The numbers that follow are not calculations or measurements: all are machine-learned estimates of what the specified method would give. Some random noise has been added.

The value we adopt for the surrogate r2SCAN+rVV10 relaxed film-substrate work of separation of the Pb(111)/Ti-ended 211 MAX-type Ti2AlC(0001) interface after the addition of 5.5e14 O atoms per square centimetre (remark: this method has passed no lab check, and failed one on pairs that react) is 1.1 J/m2.
The value we adopt for the surrogate r2SCAN best-site segregation energy of an interface between Sc5Si3 and Ge(001) containing the Bi_Ge substitutional defect (remark: an idealized interface) is -1.85 eV.
Modelling the AgMg(110)/rhombohedral MoB2-type MoB2(10-14) interface with N at 0.33 monolayer coverage (remark: this method has passed no lab check, and failed one on pairs that react) with surrogate r2SCAN+rVV10, one finds that the relaxed separation work (lower of the values for leaving the impurity on the film or on the substrate) is about 2.9 J/m2.
Surrogate r2SCAN | the Ni3B (relaxed from COD 8102955)/Si(110) interface with a single Pd interstitial (remark: an idealized interface) | minimum segregation energy (interface minus semiconductor interior, at the most favourable site) | about -1.46 eV
